compound; space group; case; functional; remark; result
RbK2CeBr6; #14; -; ML-r2SCAN+U+rVV10; -; electron band mass 48 m_0
NbN deposited on Si(111), with Ti segregation; -; -; ML-r2SCAN with HSE06 band edges; this method failed a lab check; Schottky barrier to the conduction band 0.43 eV
monoclinic As2Te3(100) on top of cubic CaSe(100); -; -; ML-r2SCAN+rVV10 with HSE06 band edges; -; valence-band edge of As2Te3 above that of CaSe 0.27 eV
IrSn3S; #129; (100) surface plane; ML-r2SCAN+rVV10; -; work function 4.47 eV
Pd(111) bonded to wurtzite-structured GaN(10−10); -; -; ML-r2SCAN+rVV10 with HSE06 band edges; -; Schottky barrier to the conduction band 1.77 eV
Ga-doped Al at 400 K; -; -; ML-r²SCAN; -; grain boundary segregation free energy -0.24 eV
Ba3Sr3Mg2Br16; C2/m; -; ML-r2SCAN+rVV10; -; effective mass of holes 3.7 m_0
amorphous Al83Mg17 oxide; -; -; ML-r2SCAN+rVV10; a learned potential made the glass; modulus of elasticity 150 GPa
PdTe2–single-layer HfS2 interface; -; -; ML-r2SCAN+rVV10; -; unrelaxed work of adhesion 0.24 J m-2
In0.25Ga0.75As0.3125Sb0.6875/Ga0.75Al0.25Sb heterojunction, (110) orientation, at the in-plane lattice constant of Zn0.125Mg0.875Se; -; -; ML-HSE06+SOC; this method failed a lab check; conduction-band edge of Al0.25Ga0.75Sb above that of In0.25Ga0.75As0.3125Sb0.6875 0.28 eV
S3Pt7B2; #166; -; ML-r²SCAN; -; shear modulus 45.3 GPa
Ti4Nb2Co9Cu2Ag; #99; -; ML-r²SCAN; -; B0 170 GPa
hcp Tl(10-11) on top of orthorhombic BaTiO3(100); -; -; ML-r2SCAN+rVV10 with HSE06 band edges; this method failed a lab check; Schottky barrier to the conduction band 0.19 eV
Sc2TiO5; #15; -; ML-HSE; without LO-TO splitting; top zone-centre optical mode 775 cm^-1
Zn2Ge2As3P; #5; oxygen-for-phosphorus substitution (OP); ML-HSE; further charges may be stable; trap level Et − Ev (0/−1) 0.57 eV
NiMn2Te3; #11; -; ML-r2SCAN+rVV10; -; shear modulus 15.2 GPa
Mo26S53; P1; -; ML-r2SCAN+D4; -; B0 46.8 GPa
non-crystalline Al29Hf4.2Zr2.7Si2.3O61.8; -; -; ML-r2SCAN+rVV10; a learned potential made the glass; ρ 4.22 g cm⁻³
TlZn16Ga7P8N32; Cm; -; ML-r²SCAN; -; optical dielectric constant calculated with r2SCAN 5.33
Li5InSe4; #11; -; ML-r²SCAN; -; optical dielectric constant calculated with r2SCAN 4.81
In0.3125Ga0.6875As0.25Sb0.75/In0.5625Al0.4375As0.5625Sb0.4375 heterojunction, (001) orientation, at the in-plane lattice constant of AlSb; -; -; ML-HSE06+SOC; this method failed a lab check; valence-band edge of In0.3125Ga0.6875As0.25Sb0.75 above that of In0.5625Al0.4375As0.5625Sb0.4375 0.38 eV
non-crystalline Al18.6Ti12.4Zr5.5O63.6; -; -; ML-r2SCAN+rVV10; a learned potential made the glass; E_form -3.32 eV/atom
Hf2(CN2)N2; #164; C–N antisite pair, charge: 0; ML-r²SCAN; -; total energy change on exchanging the positions of two nearby atoms 2.74 eV
a-Al0.9Zn0.1O1.45/Ge heterojunction; -; -; ML-r2SCAN with hybrid band edges; "a learned potential made the glass; this method failed a lab check"; conduction-band offset ΔEc (Al0.9Zn0.1O1.45 minus Ge) 2.48 eV